Approximate values from a learned model for real and hypothetical materials (not calculations):

Sc4Ti4WPd6Ir (space group Fm-3m), (111) surface | ML-PBEsol | surface energy γ 1.81 J/m2